crystal  symmetry  functional  conduction-band effective mass [mₑ]
KAsBrF3  P-1  ML-r²SCAN  2.34
thallium scandium indium sulfide (Tl2ScInS4)  P-3m1  ML-r2SCAN+rVV10  0.43